Estimates, from a fitted model

Each compound, then its ML-estimated thermal conductivity [W/(m K)]
Zr₀.₈₅Ti₀.₁₅CoSb: 11
GeC: 536
CaPdSb: 22
RbTi₃Cl₁₃: 0.8
Ge2Ru: 6.1
tetragonal TlAlTe₂ (I4/mcm, tetragonal): 0.61
Be₀.₁₂Zn₀.₈₈Te: 5.0
RhCu₂: 77
ScAgSeCe: 3.3
Mg₀.₉₇Zn₀.₀₃O: 24
TbRhSb: 9
CsMgAs: 2.3
LiY₀.₂₇Lu₀.₇₃F₄: 3.8
SiP₂S₅: 2.5
BeGeP₂: 56
Se5Ga2: 1.2